Neural-network predictions for possibly hypothetical materials (not calculations)

- Sc₂S₅O₁₃ [No. 2]: ML-r2SCAN + spin-orbit coupling r2SCAN band gap with spin-orbit coupling 3.5 eV
- K₃Ni₂F₇ [No. 139]: ML-r2SCAN r²SCAN bandgap excluding SOC 4.1 eV
- Ba₂Nb₆O₁₅(TeO₃)₂ [No. 12]: ML-HSE06 optical refractive index 2.1
- Sn₄SiTe₆ [No. 9]: ML-DD-r2SCANH with spin-orbit coupling DD-r²SCANH Eg(min. direct) − Eg(fundamental) 0.09 eV
- BaMgLa2Sc2HfRu2As2O8 [I4mm]: ML-r2SCAN volume per atom 15 Å³/atom
- Ti₃Co₈Ag₂Mo [No. 216]: ML-r2SCAN Im ε_inter at ħω = 1.25 eV 43
- W₃GaMg₃Sn₂ [No. 5]: ML-r2SCAN vm 2.9 km/s
- Bi₉Cl₂ [No. 11]: ML-r2SCAN+rVV10 Im ε_inter at ħω = 1.5 eV 21
- SrSnV₂O₈ [No. 12]: ML-r2SCAN single-crystal elastic constant C11 90 GPa
- Ti₅MgZn₄ [No. 44]: ML-r2SCAN Im ε_inter at ħω = 1.5 eV 27
- Sr₂PrZnN [No. 123]: ML-r2SCAN+rVV10 minimum plasma energy ħω_p 2.2 eV
- potassium copper trichloride (KCuCl₃) [No. 139]: ML-r2SCAN+rVV10 imaginary relative permittivity (2nk) at 633 nm 2
- Dy₅Be₄CoAu₅ [No. 162]: ML-r2SCAN cohesive energy with SOC 4.4 eV atom⁻¹
- Ca2La14ScAgPd4 [C222]: ML-r2SCAN vm 1.7 km/s
- ZnAl₂Te₂S₂ [No. 5]: ML-r2SCAN+rVV10 gap to the next-higher conduction band 0.6 eV
- Cs₄Na₃Sm₃Si₃O₁₆ [No. 62]: ML-r2SCAN (remark: 4f levels left out) predicted dE_g^dir/d ln V -1.5 eV